rhombohedral Au5Bi3In7Mg (space group R3m, rhombohedral) | ML-r²SCAN | stiffness coefficient c13: 49 GPa
monoclinic Zn2CoLa4 (space group P21/m, monoclinic) | ML-r²SCAN | stiffness coefficient c13: 29 GPa
tetragonal Zn2TeSe (space group I-42d, tetragonal) | ML-r2SCAN+rVV10 and r2SCAN | stiffness coefficient c13: 47 GPa
rhombohedral AuPd8Y3 (space group R3m, rhombohedral) | ML-r²SCAN | stiffness coefficient c13: 95 GPa
VGa13 (space group C2/m) | ML-r²SCAN | stiffness coefficient c13: 47 GPa
RbYbP2O7 (space group P21/c) | ML-r²SCAN | stiffness coefficient c13: 25 GPa
triclinic Sb6NbI10 (space group P-1, triclinic) | ML-r2SCAN+rVV10 | stiffness coefficient c13: 6 GPa
orthorhombic Al2Ga4La (space group Immm, orthorhombic) | ML-r²SCAN | stiffness coefficient c13: 45 GPa